Estimates, from a fitted model

# ML-estimated thermal conductivity [W m⁻¹ K⁻¹]; ML-estimated bulk modulus [GPa]; ML-estimated Youngs modulus [GPa]; ML-estimated mean atomic volume [Å³]
LiY0.89Lu0.11F4: 4.85 80 90 11.90
CeCd0.56Mg0.14Sb2: 0.96 63 75 28.4
Rb3ClO3: 0.72 20 22 23.2
Zr0.9Hf0.1N0.56: 17.8 180 240 15.37
HoNaSe2: 2.72 42 66 25.3
TlAg2I3: 0.183 16 19 33.6
Sc0.56Yb1.44Si2O7: 3.89 160 200 12.25
Cu0.1HfS0.01Se1.99: 2.44 45 60 24.4